ScSbW3O12 (space group I4/m)
functional: ML-r²SCAN
average electron effective mass: 2.6 m_e

Cs₂F₅OW (space group I4mm)
functional: ML-HSE06
predicted E_g: 3.1 eV

amorphous aluminum silicon oxynitride (Al₀.₅₈Si₀.₄₂O₁.₄₄₃N₀.₁₇₈)
functional: ML-r²SCAN
remark: a learned potential made the glass
formation energy E_f: -2.8 eV/atom

NiAl(110) on anti-CdI2-structured Ta₂C(0001)
functional: ML-r2SCAN+rVV10
remark: this method failed a lab check
separation work: 4.5 J m-2

BrSb₅Zn₄ (space group Pbcn)
functional: ML-r2SCAN+rVV10
E_f: -0.2 eV/atom

BiIrS (bismuth iridium sulfide) (space group P2₁3), Cl-on-S substitution, under the most favorable growth conditions for the defect
functional: ML-r2SCAN with HSE06 band edges
remark: further charges may be stable
formation energy (E_F = E_g/2): 1.3 eV

InP₀.₈₁₂₅As₀.₁₈₇₅/In₀.₂₅Ga₀.₇₅As₀.₇₅Sb₀.₂₅ heterojunction, strained to In₀.₃₇₅Ga₀.₆₂₅As (001)
functional: ML-HSE06 + SOC
remark: this method failed a lab check
E_v(InAs₀.₁₈₇₅P₀.₈₁₂₅) - E_v(In₀.₂₅Ga₀.₇₅As₀.₇₅Sb₀.₂₅): -0.6 eV

BiInGa₂Te₆ (bismuth indium gallium telluride) (space group R3), temperature: 300
functional: ML-r2SCAN+rVV10
κ_L (avg., isotopically pure, 300 K, r2SCAN-BTE): 0.9 W/(m K)

a-Zn₀.₆Sn₀.₂₉W₀.₁₁O₁.₅₁
functional: ML-r2SCAN with HSE06's shift
remark: a learned potential made the glass; this method failed a lab check
predicted Tauc optical gap: 3.0 eV

I4/mmm In(110) on Fm-3m MgS(100)
functional: ML-r2SCAN+rVV10
remark: this method failed a lab check
ideal work of separation (W_sep): 0.4 J m-2

(211) ordered TiGa₀.₅In₀.₂₅Al₀.₂₅ surface (space group P4̄m2)
functional: ML-r²SCAN
specific surface energy: 1.7 J m-2

GeIn₂OS₃ (space group I4₁/amd), In_Ge–Ge_In double antisite, charge: 0
functional: ML-r²SCAN
formation energy of a pair of neighbouring anti-site defects: 0.8 eV

Li₁₅PtSi₈ (lithium platinum silicide) (space group F4̄3m)
functional: ML-r²SCAN
bulk elastic modulus: 51 GPa

CuTe on a Si(111) substrate
functional: ML-r²SCAN
γ_int: 0.3 J m-2

O₇P₂Si (space group P6₃/m), Ga-on-Si substitution, under the most favorable growth conditions for the defect
functional: ML-r2SCAN with HSE06 band edges
remark: further charges may be stable
formation energy (E_F = E_g/2): -0.5 eV

crystalline Cd on amorphous ZrO2
functional: ML-r²SCAN
remark: a learned potential made the glass
W_sep (unrelaxed): 0.4 J m-2

AsSbSe₂Sn₂ (space group P1̄)
functional: ML-r2SCAN+D4
bulk elastic modulus: 26 GPa

BrN₇Sr₂ (space group P2₁/m)
functional: ML-r2SCAN and r2SCAN+rVV10
electronic part of the relative permittivity (ε_el): 3.0

Ga₀.₃₇₅Al₀.₆₂₅P/Al₀.₈₁₂₅In₀.₁₈₇₅P heterojunction, strained to GaAs (001)
functional: ML-HSE06 + SOC
remark: this method failed a lab check
E_v(Al₀.₆₂₅Ga₀.₃₇₅P) - E_v(In₀.₁₈₇₅Al₀.₈₁₂₅P): 0.2 eV

amorphous Mg42In40Sn10Ga8 oxide
functional: ML-r2SCAN+rVV10
remark: a learned potential made the glass
gravimetric density: 5.5 g/cc

Mg₅Nb₄O₁₅ (magnesium niobium oxide) (space group P1)
functional: ML-HSE06
predicted E_g: 4.7 eV

GaWMoO₆ (gallium tungsten molybdenum oxide) (space group Pc)
functional: ML-r2SCAN+U
average electron effective mass: 3 m_e

CdInSbTe (space group Pca2₁)
functional: ML-r2SCAN+rVV10
average electron effective mass: 0.06 m_e

a-Si₀.₇₅La₀.₁₃Al₀.₁₂O₁.₈₈
functional: an ML model of a learned potential
specific mass: 2.8 g/cc